Estimates, from a fitted model

Each compound, then its ML-estimated formation enthalpy [eV per atom]
Cu4U3O7F12: -2.69
PuY4: -0.06
Pu2S3: -2.14
ThZn5: -0.29
Th2Al3: -0.47
UCaS4: -1.71
U2GeH4O10: -2.24
V2ThS6: -1.35
In4Pu: -0.35
ThAsTe: -1.32
FePoInF8: -2.30
U2Li2O7: -3.07
UBaS4: -1.81
NpS2: -1.84
PbTaU9O26: -3.29
PuF3 (plutonium(III) fluoride) (P6_3/mmc): -4.14
USiSe4 (I41/amd): -1.02
NdPo: -1.51
UAl2 (uranium dialuminide): -0.31
TlUS3: -1.24
PaSe4: -1.08
Th2Fe3P4O24: -2.27
ThCe3: -0.08
ThPd2O6: -1.68